Neither calculated nor measured, every value below is a machine-learned model's estimate of what the named method would find. Some random noise has been added.

Note on Se on a host lattice site at the interface of Si (110) with an overlayer of CoSi (remark: an idealized interface): bulk-to-interface segregation energy with ML-predicted r2SCAN is about -1.6 eV.
Result for B occupying one Ge site located at the Ge (110)/In boundary (remark: an idealized interface), ML-predicted r2SCAN level, interfacial segregation energy (energy at the preferred interface site, taking the semiconductor interior as zero): about -0.12 eV.
For reference, the ML-predicted r2SCAN bulk-to-interface segregation energy for the YGe (CrB type)/Si (111) heterointerface hosting interstitial Co (remark: an idealized interface) is about -1.4 eV.
The ML-predicted r2SCAN prediction for the segregation energy (energy change on moving the dopant from inside the semiconductor to its most stable interface site) of an extra vanadium atom between lattice sites at the buried interface of La-covered SiGe (100) (remark: an idealized interface) is -1.63 eV.
System: Te on the Ge sublattice at the interface that Ge (111) forms with Pd₂Si (remark: an idealized interface); functional: ML-predicted r2SCAN; bulk-to-interface transfer energy (dopant energy at the best interface site minus that in the semiconductor): -2.2 eV.
If ML-predicted r2SCAN is used for the W/SiGe (110) interface with substitutional Se (remark: an idealized interface), the resulting minimum segregation energy (interface minus semiconductor interior, at the most favourable site) is -2.3 eV.
With ML-predicted r2SCAN, the solute segregation energy (energy with the dopant at its preferred interface site less that with it in the semiconductor) for one Al atom in an interstitial position at the boundary between Si (100) and a film of Pt₃Ga (relaxed from COD 1523390) (remark: an idealized interface) is about -3.18 eV.
For a single Se atom replacing Ge at the boundary between Ge (111) and a film of ZrGe₂ (remark: an idealized interface), the ML-predicted r2SCAN segregation energy (negative when the best interface site is more stable than a site inside the semiconductor) is -2.8 eV.
In this work, the energy of segregation (dopant at the optimal interface site minus dopant in the semiconductor) for the In-on-Si substitution at the interface of Si (100) with an overlayer of Ti₂Pd₃ (remark: an idealized interface) at the ML-predicted r2SCAN level is about -1.4 eV.
The ML-predicted r2SCAN result for the energy of segregation (dopant at the optimal interface site minus dopant in the semiconductor) of an interstitial Mn atom at the interface of Rh₂Ge on SiGe (100) (remark: an idealized interface) is -2.0 eV.
